compound & space group & functional & elastic constant (C33) [GPa] \\
\hline
Co$_4$HfGe$_3$P$_3$ & I$\bar{4}$2m & ML-r²SCAN & 323 \\
V8Mn12C5 & Cm & ML-r²SCAN & 272 \\
Hf$_3$Y$_5$Te$_2$SN$_5$ & P2/m & ML-r²SCAN & 185 \\
Mo$_3$HfSr$_5$O$_5$ & Amm2 & ML-r²SCAN & 162 \\
La2NiIr2CuAl2 & P-6 & ML-r²SCAN & 141 \\
H5SF4 & I4/m & ML-r²SCAN & 29 \\
Zn$_2$CoSi & P4/nmm & ML-r²SCAN & 199 \\
Hf$_5$S$_6$O$_4$ & P6$_3$/mmc & ML-r²SCAN+rVV10 & 174 \\
NCr$_5$S$_8$ & P2/m & ML-r²SCAN & 111 \\
La$_{14}$ScAl$_2$Si$_2$Ru$_3$ & I4/mmm & ML-r²SCAN & 73 \\
Au$_4$Hf$_3$Ca$_3$ & P4/mbm & ML-r²SCAN & 104 \\
SrCdSe$_2$O$_8$ & C2/m & ML-r²SCAN+U & 77 \\
Ta$_2$EuS$_6$ & P2$_1$/c & ML-r²SCAN & 87 \\
Hf$_2$CSe$_2$ & P$\bar{3}$m1 & ML-r²SCAN+rVV10 & 53 \\
RbNaNi$_3$Cl$_8$ & C2/m, #12 & ML-r²SCAN+U & 38 \\
MnCuMg & P63/mmc & ML-r²SCAN & 159 \\
Mg$_4$NiLu & Cmcm & ML-r²SCAN & 76 \\
Al$_5$NiCa & P4/mmm & ML-r²SCAN & 172 \\
KCP & R3m & ML-r²SCAN & 38 \\
YH$_2$PO$_4$ & Pna2$_1$ & ML-r²SCAN & 136 \\
GaZn$_2$Sc & P4/mmm & ML-r²SCAN & 141 \\
BiAlInAs & I2$_1$2$_1$2$_1$ & ML-r²SCAN & 82 \\
Rh$_2$Zr$_3$Ca$_2$ & C2/m & ML-r²SCAN & 100 \\
Hg$_2$Zn$_4$O$_7$ & P1 & ML-r²SCAN+U & 123 \\